{"compound": "CuFe2S3", "space_group": "Pnma", "system": "(101) surface", "method": "ML-r²SCAN", "surface energy γ [J m-2]": 0.6}
{"compound": "Ca2Sr2Ba2KH5S4 (0 0 1) surface", "space_group": "#139", "method": "ML-r²SCAN", "surface energy γ [J m-2]": 0.3}